Compound  Symmetry  Case  Method  Remark  Result
tetragonal Cu₂HgSiTe₄(001)/tetragonal CdZnTe₂(001) [zincblende (100)] interface  -  -  ML-r2SCAN+rVV10 with HSE06 band edges  -  Ev(film) - Ev(substrate) -0.1 eV
InAlN2  Pna21  O on N's site  ML-DFT-HSE06  further charges may be stable  (+1/0) donor level above the valence band 2.8 eV
IrZn₂Sb  P3̄, #147  -  ML-r2SCAN+rVV10  -  shear modulus 39 GPa
cubic LiZn(111)/trigonal SrMg₂Sb₂(0001) interface  -  -  ML-r2SCAN+rVV10  this method failed a lab check  separation work 1.0 J/m2